Rough figures, taken from calculations and perturbed at random

At the approximate DFT-HSE06 level, the La_Al–Ge_Al pair in α-aluminium oxide (R-3c) shows a transition level ε(+1/+2) measured from the VBM of 0.4 eV. At the approximate DFT-HSE06 level, the B_Si–B_Si pair in alpha-quartz silicon dioxide (P3221) shows a transition level ε(-2/-1) measured from the VBM of 4.1 eV. At the approximate DFT-HSE06 level, the Sn_Ga–S_N pair in wurtzite gallium(III) nitride (P63mc) shows a transition level ε(+1/+2) measured from the VBM of 3.08 eV. According to approximate DFT-HSE06, the H_i–Sr_La pair in rhombohedral lanthanum aluminum oxide has a transition level ε(0/+1) measured from the VBM of 0.12 eV. At the approximate DFT-HSE06 level, the V_C–Ga_Si pair in 4H-carborundum (P63mc) shows an acceptor ionization energy (-1/0) of 2.63 eV. At the approximate DFT-HSE06 level, the H_i–V_As pair in cubic boron monoarsenide (F-43m) (remark: v_As–H_i(0) can rearrange into a lower defect; v_As–H_i can rearrange into a lower defect) shows a transition level ε(0/+1) measured from the VBM of 0.18 eV. According to approximate DFT-HSE06, the V_Sn–Sb_Sn pair in rutile stannic oxide (remark: Sb_Sn–v_Sn(+1) can rearrange into a lower defect; the host may rearrange around Sb_Sn–v_Sn(+1); the host may rearrange around Sb_Sn–v_Sn(0); Sb_Sn–v_Sn can rearrange into a lower defect) has a transition level ε(0/+1) measured from the VBM of 1.22 eV. At the approximate DFT-HSE06 level, a Li_Ga center in beta-gallia shows a transition level ε(-2/-1) measured from the VBM of 1.65 eV.